A fitted model's guesses for real and hypothetical materials (not simulated directly):

Within an ML model of the study of adsorption in HSE06 (starting from r2SCAN's structures), the (100) facet of orthorhombic HgSc₂S₄ [Pnma] is found to have a HSE06 adsorption energy of H of 0.5 eV.

Within ML-RPBE, the (0001) surface of SrPt [P63/mmc] is found to have a RPBE-calculated hydrogen adsorption energy ΔE_H* of -0.5 eV.

Within ML-RPBE, the (001) facet of tetragonal WCr [P4/nmm] is found to have a RPBE adsorption energy of CO of -2.0 eV.

The (010) surface of Sc4CS [C2/m] was studied in an ML model of the study of adsorption in HSE06+D4 (starting from r2SCAN's structures), where its ΔE_H* (HSE06+D4) equals -1.3 eV.

Within ML-r2SCAN meta-GGA, the (011) facet of orthorhombic NiGe [Pnma] is found to have a r²SCAN ΔE_ads(H) of -0.2 eV.

The (211) facet of cubic WZr₃BN₃ [Pm3̄m] was studied in ML-BEEF-vdW, on RPBE's structures, where its ΔE_ads of H* (DFT, BEEF-vdW) equals -0.9 eV.

Within ML-RPBE, the (011) facet of orthorhombic CuSnSbS₄ [Imma] is found to have a RPBE-calculated nitrogen adsorption energy ΔE_N* of 1.8 eV.

The (001) facet of tetragonal Ta₃Cu₄ [I4/mmm] was studied in ML-RPBE, where its RPBE adsorption energy of CO equals -1.0 eV.